Surrogate-model predictions

Within estimated r2SCAN+rVV10, the Fm3̄m HoS (100)/I4mm BaSrTi₂O₆ (110) [perovskite (100)] interface (remark: this method failed a lab check: work of separation) is found to have an ideal work of separation (W_sep) of 2.63 J m-2.
P63/mmc Ta2GaC(0001) on R-3m CuInO2(11-20) was studied in estimated r2SCAN+rVV10 (remark: this method failed a lab check: work of separation), where its ideal work of separation (W_sep) equals 3.24 J m-2.
Within estimated r2SCAN+rVV10, the Fm3̄m CeO₂ (110)/Pnma NaMgF₃ (010) interface is found to have an ideal work of separation (W_sep) of 0.86 J m-2.
Within estimated r2SCAN+rVV10, the C2/m CuAl (101̄)/Pm3̄m MgPd (100) interface is found to have an ideal work of separation (W_sep) of 3.57 J m-2.